Properties predicted by machine learning for possibly hypothetical materials (not simulated directly):

| crystal | space group | system | functional | remark | result |
|---|---|---|---|---|---|
| InAs0.625Sb0.375/GaSb on GaSb(001) | - | - | ML-HSE06 + SOC | this method failed a lab check | band offset CBM(GaSb) − CBM(InAs0.625Sb0.375) 0.73 eV |
| Sc8C3N | R-3m, rhombohedral | - | ML-r2SCAN, quasi-harmonic to first order | - | mean linear thermal expansion coefficient at 300 K from r2SCAN 7.3 ppm/°C |
| CdNiAs2O7 | P2_1/c, monoclinic | - | ML-r2SCAN | - | optical dielectric constant calculated with r2SCAN 3.58 |
| tetragonal ZrAl3(101)/orthorhombic AgCu2PS4(010) contact | - | - | ML-r2SCAN+rVV10 with HSE06 band edges | this method failed a lab check | electron barrier height 1.58 eV |
| ScIr2Rh2GaIn3 | Amm2, orthorhombic | - | ML-LDA | - | bulk modulus B0 179 GPa |
| AlP/AlGaP (Al content 18.75%) heterojunction grown on GaAs(001) | - | - | ML-HSE06 + SOC | this method failed a lab check | band offset CBM(Al0.1875Ga0.8125P) − CBM(AlP) 0.31 eV |
| BiGaGeO5 | C2/c | - | ML-r2SCAN | - | me* 0.94 m_0 |
| La(111)/corundum-type Al2O3(01−12) | - | - | ML-r2SCAN+rVV10 | this method failed a lab check | interface separation energy 1.67 J/m^2 |
| BiSe2 | C2/m, monoclinic | fluorine-on-selenium substitution | ML-r2SCAN+rVV10 with HSE06 band edges | further charges may be stable | ε(0/+) − Ev 1.03 eV |
| cubic LiZn(100)/cubic PbS(100) contact | - | - | ML-r2SCAN+rVV10 with HSE06 band edges | this method failed a lab check | electron barrier height -0.27 eV |
| H in Ag at 750 K | - | - | ML-r2SCAN | - | Gibbs free energy of grain boundary segregation 0.01 eV |
| Pt3Sn(111)/KTaO3(110) | - | - | ML-r2SCAN+rVV10 with HSE06 band edges | - | electron barrier height 0.02 eV |
| amorphous Te72Pt20Sc8 oxynitride with 12% N | - | - | ML-r2SCAN | a learned potential made the glass | E_form -1.48 eV per atom |
| Ba2Na3Sc12Al8N15 | R-3m, rhombohedral | (0001)-oriented surface | an ML model of the study of adsorption in HSE06+D4 (starting from r2SCAN's structures) | - | adsorption energy E_ads of OH calculated using HSE06 with the D4 dispersion correction -1.58 eV |
| Na2HfO3 | R-3 | - | ML-r2SCAN | - | average lattice thermal conductivity κL at 300 K without isotope scattering (Boltzmann transport equation, r2SCAN) 5.8 W m-1 K-1 |
| amorphous Ge37Sb29Te23Se11 | - | - | ML-r2SCAN with HSE06's shift | a learned potential made the glass; this method failed a lab check | estimated Tauc gap energy ET 0.34 eV |
| Cs3AsO3S | P2_1/m, monoclinic | - | ML-r2SCAN | - | hole eff. mass 12.0 m_0 |
| amorphous 57.9GeO2–40.6SiO2–1.5La2O3 (mol%) | - | - | ML-r2SCAN+rVV10 | a learned potential made the glass | E 53 GPa |
| KBeBAs2 | I-4m2, tetragonal | - | ML-r2SCAN+rVV10 | - | formation energy -0.23 eV per atom |
| AgHg2AlS4 | I-42m, tetragonal | praseodymium-on-aluminum substitution | ML-r2SCAN with HSE06 band edges | further charges may be stable; 4f levels left out | ε(0/+) − Ev 0.41 eV |
| ZnSnAsP | I2_12_12_1, orthorhombic | lithium-on-zinc substitution | ML-HSE06 | further charges may be stable | acceptor ionization energy (-/0) 0.02 eV |
| Na2S2 | P6_3/mmc, hexagonal | - | ML-r2SCAN | - | hole eff. mass 1.84 m_0 |
| Ra3Sc2O5Te | P4/mmm, tetragonal | (001)-oriented surface | ML-r2SCAN | - | ionization potential 5.29 eV |
| Sc2AgInSnAs | Pmm2, orthorhombic | - | ML-HSE06 | - | formation energy -0.63 eV per atom |
| TaOIBrCl | C2/m, monoclinic | temperature: 300 | ML-r2SCAN | - | average lattice thermal conductivity κL at 300 K without isotope scattering (Boltzmann transport equation, r2SCAN) 3.3 W m-1 K-1 |
| Cd(0001) on SrMoO4(112) (scheelite structure) | - | - | ML-r2SCAN+rVV10 with HSE06 band edges | - | electron barrier height 0.90 eV |
| Hg3BeTe4 | I-42m | - | ML-r2SCAN | - | optical dielectric constant calculated with r2SCAN 11.7 |
| LiSr2(CN2)Br3 | Fd-3m, cubic | - | ML-r2SCAN | - | modulus of rigidity 16.5 GPa |
| RbLiWO4 | Cc, monoclinic | - | ML-r2SCAN+rVV10 | - | bulk modulus B0 26.6 GPa |
| TiAl(101) on ZnWO4(010) (wolframite structure) | - | - | ML-r2SCAN+rVV10 with HSE06 band edges | - | electron barrier height 0.35 eV |
| Rb2CdH4 | Cmcm, orthorhombic | (110)-oriented surface | ML-r2SCAN | - | ionization potential 4.55 eV |
| HgGe3 | Pnma, orthorhombic | - | ML-r2SCAN | - | estimated band gap 0.00 eV |